# Machine-learning estimates for real and hypothetical materials (not simulated directly)

scandium in copper at 450 K / ML-r2SCAN / intergranular segregation free energy: -0.86 eV
amorphous Si78La14Ta8 oxynitride with 18% N / ML-r2SCAN (remark: a learned potential made the glass) / estimated E_gap (incl. tail states): 3.19 eV